This document contains no calculations or measurements, only machine-learned estimates of what each named method would give. Some random noise has been added.

The ML-estimated r2SCAN result for the segregation energy of one Ta atom in an interstitial position where Cr meets Si(111) (remark: an idealized interface) is -3.9 eV.
The ML-estimated HSE06 data give the binding energy (drop in energy from two distant neutral defects to one neutral pair) for the nearest-neighbour pair of Ga on the Sn sublattice and Pt at an interstitial site in SnO2 as about 3.9 eV.
The ML-estimated r2SCAN+rVV10 data give the relaxed work of separation (cost per unit area of detaching the film, with the impurity on the more favourable face) for a film of Os(0001) on β-YF3-type YF3(001) with 6.9e14 atoms/cm² of O at the interface (remark: this method failed a lab check: a work of adhesion's change between two substrates) as 0.6 J/m².
Q: What is the ML-estimated r2SCAN+rVV10 relaxed work of adhesion for the Cd(0001)-on-FeSi-type CoSi(110) interface carrying 0.27 ML of Zr (remark: this method has passed no lab check, and failed one on pairs that react)? A: about 1.5 J/m².
As for the nearest-neighbour pair of Ni at an interstitial site and the Hf_i defect in Si (Fd-3m), the pair dissociation energy (energy needed to split the neutral pair into isolated neutral defects) with ML-estimated HSE06 comes out at 0.98 eV.
We report the ML-estimated HSE06 total cluster binding energy for the ZnAl2V complex in Si (remark: all defects neutral) as 4.07 eV.
For the P_Ge substitutional defect in the interfacial region of In/Ge(110) (remark: an idealized interface), the interfacial segregation energy (energy at the preferred interface site, taking the semiconductor interior as zero) at the ML-estimated r2SCAN level of theory is -1.1 eV.
In the case of the In-on-Ge substitution at the junction of Be (hcp) and Ge(111) (remark: an idealized interface), the interface segregation energy (lowest-energy interface site minus semiconductor bulk site) from ML-estimated r2SCAN is 0.26 eV.
Note on a film of W(110) on NaF(001) (rock salt structure) with a sheet density of 3.6e14 Cl atoms per cm² at the interface (remark: this method failed a lab check: a work of adhesion's change between two substrates): work of adhesion (energy per area to part the interface into relaxed surfaces, leaving the impurity where the energy is lower) with ML-estimated r2SCAN+rVV10 is 0.43 J/m2.
For a vacancy with two P on neighbouring lattice sites in Ge (Fd-3m) after capturing an extra Zr atom between lattice sites, the neutral-interstitial binding energy expected from ML-estimated HSE06 is 3.31 eV.
